ML-r2SCAN gives MgHf4Ru5 [P4/mmm, #123] an electrical resistivity at 300 K of 6 μΩ-cm.

ML-r2SCAN gives a-HfO2 covered by crystalline Ga3ScC4, with 2 interfacial O atoms per nm² (remark: a learned potential made the glass; this method failed a lab check) a Φ_m,eff of 3.7 eV.

ML-r2SCAN predicts that the (110) surface of Mg5Ag3 [I4/mcm] has a fluorine adsorption energy calculated with the r²SCAN functional of -2.4 eV.

ML-r²SCAN+rVV10 predicts that non-crystalline (HfO2)0.746(La2O3)0.107(Y2O3)0.077(SiO2)0.071 (remark: a learned potential made the glass) has a formation energy per atom (E_form) of -3.7 eV atom⁻¹.

ML-r²SCAN+rVV10 with HSE06 band edges predicts that P3121 Se(10-10) on I-42d CuInSe2(101) has a valence-band edge of the film above that of the substrate of -0.1 eV.

ML-HSE06 gives substitutional N on the O site in SrSn(AsO4)2 [C2/c, #15] (remark: further charges may be stable) an E(0/1-) - E_VBM of 2.6 eV.

ML-r²SCAN with HSE06's shift gives non-crystalline (HfO2)0.45(Ta2O5)0.183(SiO2)0.367 (remark: a learned potential made the glass; this method failed a lab check) a predicted optical gap E_opt from Tauc extrapolation of 5.1 eV.

ML-r2SCAN gives amorphous Al45Ta34W21 oxide (remark: a learned potential made the glass) a static dielectric constant of 11.

ML-r2SCAN gives SrZr2As3 [P-3m1] a plasma frequency ω_p of 3.2 eV.

ML-r2SCAN predicts that Zr3IrCu2 [Cmmm, #65] has a predicted band gap of 0.0 eV.

ML-HSE06 predicts that La6RhIr3 [P21/m, #11] has a predicted band gap of 0.0 eV.

ML-r²SCAN+rVV10 with HSE06 band edges predicts that an Ag (111) coating on Nb2O5 (111) (B-type pentoxide type) has an electron injection barrier of 0.5 eV.

ML-r²SCAN+rVV10 predicts that KAuPuSe3 [Cmcm, #63] has a hole mass of 1.5 mₑ.

an ML model of a learned potential gives non-crystalline Si0.48Y0.35Sr0.17O0.97N0.457 a mass density of 4.0 g cm⁻³.

ML-r2SCAN predicts that Y6In2Si12Ni16RhAu2 (110) [Cmm2, #35] has a WF of 4.0 eV.

ML-r2SCAN gives largely disordered AlSn on amorphous HfSiO4 with 2 O/nm² between them (remark: a learned potential made the glass) an unrelaxed work of separation of 1.4 J m⁻².

ML-DD-RSH-CAM gives a H interstitial in MgAs2S4 [C2/m, #12] (remark: further charges may be stable) an E(1+/0) - E_VBM of 1.5 eV.

ML-r²SCAN+rVV10 predicts that Cs6Si3Hg3C4S18 [P-3m1, #164] has a formation energy from the elements of -0.7 eV atom⁻¹.

ML-r2SCAN gives a-ZrO2 covered by crystalline NbW (remark: a learned potential made the glass) an unrelaxed work of separation of 3.3 J m⁻².

an ML model of a learned potential gives amorphous Sb15Ga14S71 a mass density of 3.3 g cm⁻³.

ML-r2SCAN gives PdPt5Te8 (210) [P4/n, #85] a surface energy per unit area of 0.5 J m⁻².

ML-r2SCAN predicts that Sr3Ga2AgPt8Au6 [P-6m2, #187] has a plasma frequency ω_p of 3.8 eV.

ML-r2SCAN predicts that Sr2MnMoO6 [I4/mmm, #139] has a bulk elastic modulus of 146 GPa.

an ML model of a dielectric-dependent hybrid + spin-orbit coupling gives the junction between β-Al0.5In0.25Ga1.25O3 and β-In0.25Al0.75GaO3, pseudomorphic on β-Al0.75Ga1.25O3(001) (remark: this method failed a lab check) a valence-band edge of the first layer above that of the second layer of 0.1 eV.

ML-r2SCAN predicts that NaNbCu6O10 [P4/mmm, #123] has a bulk elastic modulus of 160 GPa.

ML-r2SCAN predicts that a (0001) slab of zinc metaborate (ZnB2O4) [R-3c, #167] (from the bulk band edges) has an ionization potential (IP) of 6.8 eV.

ML-r2SCAN predicts that Hf3Ti14Mn3Zn3Ga15 [P4/mmm, #123] has a bulk elastic modulus of 118 GPa.

ML-RPBE gives MnIr5 (131) [Cmmm, #65] a RPBE adsorption energy of H of -0.4 eV.

ML-r2SCAN predicts that non-crystalline (SiO2)0.392(CaO)0.342(B2O3)0.139(La2O3)0.127 (remark: a learned potential made the glass) has a static dielectric constant of 11.

ML-r2SCAN gives (Ag,Ti)O_x-inserted amorphous SiO2/HfO2 (inserted cations: 50% Ag, 50% Ti) (remark: a learned potential made the glass; this method failed a lab check; the HfO2 is largely crystalline) a V_t shift of -0.64 V.

ML-r2SCAN gives an isolated Ca impurity in tin (Sn) [I41/amd, #141] an enthalpy of dissolution of the solute from its elemental form of -1.1 eV.

ML-HSE06, on the structure from r²SCAN gives CsRbHfO3 [Pnma] a HSE06 electronic dielectric constant of 3.0.